an ML model of a dielectric-dependent hybrid + spin-orbit coupling gives BaSn0.5Ge0.5O3/LaScO3 on PrScO3(001) (remark: this method failed a lab check) a hole barrier from the first layer into the second of -0.2 eV.
an ML model of a dielectric-dependent hybrid + spin-orbit coupling predicts that the junction between KTaO3 and La0.5Y0.5Sc0.5In0.5O3 (substrate: LaScO3(001)) (remark: this method failed a lab check) has a hole barrier from the first layer into the second of 0.1 eV.
an ML model of a dielectric-dependent hybrid + spin-orbit coupling gives AgNbO3/PbTiO3 on La0.5Bi0.5ScO3(001) (remark: this method failed a lab check) a hole barrier from the first layer into the second of -0.3 eV.
an ML model of a dielectric-dependent hybrid + spin-orbit coupling gives the junction between BiScO3 and Ca0.5Pb0.5HfO3 (substrate: SrSn0.5Ti0.5O3(001)) (remark: this method failed a lab check) a hole barrier from the first layer into the second of -0.3 eV.
an ML model of a dielectric-dependent hybrid + spin-orbit coupling gives the junction between β-AlIn0.25Ga0.75O3 and β-(In0.25Ga0.75)2O3 (substrate: β-Ga2O3(−201)) (remark: this method failed a lab check) a hole barrier from the first layer into the second of -0.4 eV.
an ML model of a dielectric-dependent hybrid + spin-orbit coupling gives the junction between β-(Al0.75Ga0.25)2O3 and β-Al0.5In0.25Ga1.25O3 (substrate: β-Ga2O3(010)) (remark: this method failed a lab check) a hole barrier from the first layer into the second of -0.2 eV.
an ML model of a dielectric-dependent hybrid + spin-orbit coupling predicts that the junction between β-AlIn0.25Ga0.75O3 and β-Al1.25In0.25Ga0.5O3 (substrate: β-Al1.25Ga0.75O3(010)) (remark: this method failed a lab check) has a hole barrier from the first layer into the second of 0.1 eV.
an ML model of a dielectric-dependent hybrid + spin-orbit coupling predicts that LaScO3/NaNb0.5Sb0.5O3 on KTaO3(001) (remark: this method failed a lab check) has a hole barrier from the first layer into the second of 0.3 eV.
an ML model of a dielectric-dependent hybrid + spin-orbit coupling predicts that β-Al1.25In0.5Ga0.25O3/β-In0.25Ga1.75O3 on β-AlGaO3(010) (remark: this method failed a lab check) has a hole barrier from the first layer into the second of -0.1 eV.
an ML model of a dielectric-dependent hybrid + spin-orbit coupling gives the junction between PbTiO3 and PbZr0.25Ge0.75O3 (substrate: LaAlO3(001)) (remark: this method failed a lab check) a hole barrier from the first layer into the second of 0.4 eV.
an ML model of a dielectric-dependent hybrid + spin-orbit coupling gives the junction between PbTiO3 and LaAl0.5In0.5O3 (substrate: K0.5Ag0.5TaO3(001)) (remark: this method failed a lab check) a hole barrier from the first layer into the second of 1.2 eV.
an ML model of a dielectric-dependent hybrid + spin-orbit coupling predicts that the junction between La0.5Y0.5ScO3 and BaTiO3 (substrate: BaSnO3(001)) (remark: this method failed a lab check) has a hole barrier from the first layer into the second of -0.4 eV.
an ML model of a dielectric-dependent hybrid + spin-orbit coupling predicts that Sr0.5Pb0.5ZrO3/La0.5Y0.5LuO3 on NdGaO3(001) (remark: this method failed a lab check) has a hole barrier from the first layer into the second of 0.4 eV.
an ML model of a dielectric-dependent hybrid + spin-orbit coupling predicts that the junction between Y0.5Bi0.5ScO3 and Sr0.5Ca0.5Hf0.5Sn0.5O3 (substrate: SrGeO3(001)) (remark: this method failed a lab check) has a hole barrier from the first layer into the second of 1.8 eV.
an ML model of a dielectric-dependent hybrid + spin-orbit coupling gives β-Al0.5Ga1.5O3/β-Al0.5In0.25Ga1.25O3 on β-Al0.25In0.25Ga1.5O3(−201) (remark: this method failed a lab check) a hole barrier from the first layer into the second of -0.1 eV.
an ML model of a dielectric-dependent hybrid + spin-orbit coupling gives the junction between β-Al1.5In0.25Ga0.25O3 and β-(In0.25Ga0.75)2O3 (substrate: β-Ga2O3(010)) (remark: this method failed a lab check) a hole barrier from the first layer into the second of -0.2 eV.